Estimates, from a fitted model

Table. ML-estimated heat of formation [eV atom⁻¹].
Ca4Fe2K3N7W is -0.8
AlErO3 is -3.8
H3Ir3O6Yb is -1.3
In2Ru [#70] is -0.15
NaSnF3 is -2.6
Ag9S5Tl is -0.14
AgRuS4 is -0.36
Se5Tl2 is -0.15